At the ML-DFT-HSE06 level, orthorhombic SrSiN2 [#57] shows an optical dielectric constant of 4.38. At the ML-r2SCAN+rVV10 level, triclinic GeSbSe4 [#2] shows an estimated E_gap of 0.97 eV. At the ML-r2SCAN+rVV10 level, the Zn_Mg + Mg_Zn antisite pair in monoclinic Mg2HgZn2Se5 [#5] (charge: 0) shows a formation energy of a close antisite pair of -0.07 eV. According to ML-RPBE, the (001) surface of NbNiSi [Pnma] has a CO adsorption energy (RPBE) of -1.89 eV. According to ML-r2SCAN+rVV10, amorphous As–Se–S (6 at.% As, 25 at.% Se and 69 at.% S) (remark: a learned potential made the glass) has a density (d) of 2.70 g/cm3. According to ML-r2SCAN+rVV10, the (11-2) surface of Lu2Se3 [P21/c] (from the bulk band edges) has an IP of 5.67 eV. At the ML-DFT-r2SCAN level, crystalline MoPd on an amorphous ZrO2 substrate (remark: a learned potential made the glass; this method failed a lab check) shows an effective work function (EWF) of 4.26 eV. According to ML-r2SCAN+rVV10, 1L Bi2Se3 in contact with Nb2CS2 has a W_ad (unrelaxed) of 0.27 J/m2. At the ML-DFT-r2SCAN level, tetragonal MgRh2IrB [#123] shows an unscreened plasma frequency of 4.45 eV. At the ML-DFT-r2SCAN level, trigonal Nb6NiN [#164] shows a ΔH_f of -0.38 eV/atom. At the ML-DFT-r2SCAN level, crystalline WNb on an amorphous Al2O3 substrate (remark: a learned potential made the glass; this method failed a lab check) shows an effective work function (EWF) of 4.12 eV. According to ML-DFT-r2SCAN, monoclinic Y2Hf2F3 [#12] has an unscreened plasma frequency of 2.01 eV.